Provenance: each value below was estimated by a machine-learned model emulating the named method, and none was calculated or measured. Some random noise has been added.

At the ML-estimated r2SCAN level, the work of adhesion (energy per area to part the interface into relaxed surfaces, leaving the impurity where the energy is lower) for the Cd(0001)/CaO(110) (rock salt structure) interface after the addition of 4.4e14 Cl atoms per square centimetre (remark: not checked against measurements) is 1.26 J/m².
The neutral complex binding energy obtained with ML-estimated HSE06 for the nearest-neighbour configuration of Ta on the Zr sublattice and the Zr vacancy in ZrO2 is 3.4 eV.
We consider the nearest-neighbour pair of Br at a site normally held by Si and substitutional Sn on the Si site in Si, for which the ML-estimated HSE06 pairing energy (isolated neutral defects minus neutral pair, positive if bound) is 0.83 eV.
The ML-estimated r2SCAN+rVV10 relaxed work of separation for NiAl(110) on Sc-ended aluminium diboride-type ScB2(11-21) with S impurities at 1.3e15 cm⁻² where the two meet (remark: this method has passed no lab check, and failed one on pairs that react) is 2.7 J/m².
As for an interface holding 11.1 atoms/nm² of C between Cu(111) and Fe2P-type Pd2Si(0001) (remark: not checked against measurements), the relaxed work of separation (impurity left on the energetically preferred surface) with ML-estimated r2SCAN comes out at 1.1 J/m².
This section concerns an empty Ga lattice site and one Au atom in an interstitial position in adjacent positions in the zinc-blende GaAs lattice (remark: all defects neutral), whose binding energy in ML-estimated HSE06 is about 3.5 eV.
In this work, the segregation energy (best interface site versus semiconductor bulk, negative values favour pile-up) for a single Bi atom replacing Si where amorphous Hf0.9Si0.1O1.45N0.36 meets SiGe(001) (remark: an idealized interface; a learned potential made the glass) at the ML-estimated r2SCAN level is about -0.4 eV.
When ReB2(10-10) (rhenium diboride structure) coated with Cd(0001), with 2.8 atoms/nm² of P at the boundary (remark: not checked against measurements) is treated with ML-estimated r2SCAN, the work of separation (relaxed, with the impurity staying on whichever surface gives the lower energy) is about 1.37 J/m2.
Here the energy of segregation (dopant at the optimal interface site minus dopant in the semiconductor) for an interstitial Au atom at the interface that Si(001) forms with LaGe (remark: an idealized interface) is given by ML-estimated r2SCAN as -2.88 eV.
The ML-estimated HSE06 functional places the binding energy (neutral pair relative to its separate neutral parts, positive if bound) for a single Cd atom replacing In adjacent to the V_In defect in zinc-blende InP at 0.1 eV.
For the nearest-neighbour pair of the Cr_i defect and interstitial vanadium in TiO2 (P42/mnm), the ML-estimated HSE06 association energy (energy released on pairing, with all species neutral) is 0.3 eV.
